Surrogate-model predictions

ferroelectric orthorhombic hafnium(IV) oxide, defect pair of Hf-site Ca and Hf-site Mg by surrogate HSE06 (remark: shallow levels aren't counted) → transition level above valence band (-2/-4) 1.89 eV
wurtzite GaN [P63mc], Li on Ga's site next to W on Ga's site by ML-HSE06 → binding energy (positive if they attract) (Li_Ga(-2) + W_Ga(+2) → Li_Ga–W_Ga(0)) 2.12 eV
indium gallium zinc oxide (InGaZnO4) [P2/m], defect pair of In-site Fe and In-site Zr, chemically ordered alloy by ML-estimated HSE06 (remark: shallow levels aren't counted) → transition level above valence band (+1/0) 2.18 eV
theta-aluminum(III) oxide [C2/m], defect pair of Al-site Cd and Al-site Si by ML-predicted HSE06 → binding energy (positive if they attract) (Fermi level at mid-gap) 0.68 eV
cubic boron monoarsenide [F-43m], defect pair of B-site Li and a B vacancy defect by ML-estimated HSE06 (remark: shallow levels aren't counted) → transition level above valence band (0/-1) 0.69 eV
β-gallium sesquioxide, defect pair of O-site Si and a Cu interstitial defect by ML-HSE06 → binding energy (positive if they attract) (Si_O(+4) + Cu_i(+1) → Si_O–Cu_i(+5)) -0.61 eV
diamond-cubic elemental silicon [Fd-3m], interstitial Cd (Cd_{i}) diffusion, 2+ charge state by surrogate r2SCAN → migration barrier 0.57 eV
BN [F-43m], vacancy of N next to interstitial K by ML-predicted HSE06 → binding energy (positive if they attract) (Fermi level at the conduction band's bottom) 3.18 eV
zincblende aluminium arsenide [F-43m], As-vacancy-assisted migration of As-site Se, 2- charge state by surrogate r2SCAN → migration barrier 2.97 eV
α-quartz GeO2 [P3121], Mn on Ge's site next to Si on Ge's site by ML-HSE06 (remark: shallow levels aren't counted) → transition level above valence band (+1/0) 2.18 eV
diamond-cubic germanium, defect pair of substitutional Te and substitutional Zn by ML-HSE06 → binding energy (positive if they attract) (Te_Ge(+2) + Zn_Ge(-2) → Te_Ge–Zn_Ge(0)) 1.45 eV
C-type scandium sesquioxide, defect pair of Sc-site Mg and a Mn interstitial defect by ML-HSE06 → binding energy (positive if they attract) (Mg_Sc(-1) + Mn_i(-1) → Mg_Sc–Mn_i(-2)) -0.01 eV
wurtzite AlN [P63mc], As on N's site next to C on N's site by ML-predicted HSE06 → binding energy (positive if they attract) (As_N(0) + C_N(0) → As_N–C_N(0)) 0.74 eV
rutile (titanium(IV) oxide), defect pair of Ti-site Zn and a Ti vacancy defect by ML-predicted HSE06 (remark: shallow levels aren't counted) → transition level above valence band (-2/-6) 1.24 eV
cuprite red copper oxide [Pn-3m], interstitial K (K_{i}) diffusion, 1+ charge state by ML-r2SCAN → migration barrier 0.23 eV
quartz (silicon(IV) oxide) [P3_221], defect pair of O-site As and O-site N by estimated HSE06 → binding energy (positive if they attract) (As_O(+2) + N_O(+1) → As_O–N_O(+3)) 2.23 eV
monoclinic ZrO2 [P21/c], C on Zr's site next to Ge on Zr's site by ML-HSE06 → binding energy (positive if they attract) (C_Zr(+2) + Ge_Zr(+1) → C_Zr–Ge_Zr(+3)) 0.79 eV
cubic yttrium sesquioxide [Ia-3], defect pair of O-site F and Y-site In by ML-estimated HSE06 (remark: shallow levels aren't counted) → transition level above valence band (+1/-1) 4.7 eV
zinc-blende ZnS [F-43m], B on Zn's site next to B on Zn's site by ML-HSE06 → binding energy (positive if they attract) (B_Zn(+1) + B_Zn(+1) → B_Zn–B_Zn(+2)) -0.23 eV
4H-carborundum, defect pair of C-site F and C-site Sr by ML-HSE06 → binding energy (positive if they attract) (Fermi level at the valence band's top) -0.78 eV
orthorhombic yttrium(III) fluoride [Pnma], interstitial Ga (Ga_{i}) diffusion, 1+ charge state by ML-predicted HSE06 → migration barrier 0.89 eV
zincblende gallium monophosphide, defect pair of Ga-site Nb and a P vacancy defect by ML-predicted HSE06 → binding energy (positive if they attract) (Nb_Ga(0) + v_P(+1) → Nb_Ga–v_P(+1)) 1.12 eV
disilicon dinitride oxide (Si2N2O) [Cmc2_1], defect pair of Si-site P and a Mn interstitial defect by ML-estimated HSE06 → binding energy (positive if they attract) (P_Si(+1) + Mn_i(+2) → P_Si–Mn_i(+3)) -1.32 eV
wurtzite beryllium monoxide [P6_3mc], defect pair of Be-site In and O-site Si by ML-predicted HSE06 (remark: shallow levels aren't counted) → transition level above valence band (+7/+5) 0.45 eV